Estimated by a model fitted to DFT

With ML-predicted r²SCAN+rVV10, we obtain for the monoclinic Pt6Si5(001)/orthorhombic YGe3(001) interface a work of separation of 2.48 J/m².

Calculations on the rhombohedral NdAlO3(10-14)/cubic BeSe(110) interface with ML-predicted r²SCAN+rVV10 yield a work of separation of 1.09 J/m².

Calculations on the tetragonal MoO2(100)/cubic Mo3Ga(110) interface with ML-predicted r²SCAN+rVV10 yield a work of separation of 2.99 J/m².

Calculations on P63/mmc Be(10-11) on I4/mmm Nd2O2Te(103) with ML-predicted r²SCAN+rVV10 (remark: this method failed a lab check: work of separation) yield a work of separation of 1.28 J/m².